InBeAsS in R3m, rhombohedral, at 300 K
functional: ML-r2SCAN
isotopically pure κ_ph: 12.2 W/(m K)

BiLa3O6 in Cmc2_1, orthorhombic
functional: ML-r2SCAN
κ_L (avg., isotopically pure, 300 K, r2SCAN-BTE): 1.69 W/(m K)